Estimated by a model fitted to DFT

- film of BaSnF6(10-10) on CdP2(010): estimated r2SCAN+rVV10 work per unit area to separate the interface into two free surfaces 0.27 J/m2
- film of Ti3AlC(100) on CuRhO2(01-12): estimated r2SCAN+rVV10 (remark: this method failed a lab check: work of separation) work per unit area to separate the interface into two free surfaces 4.05 J/m2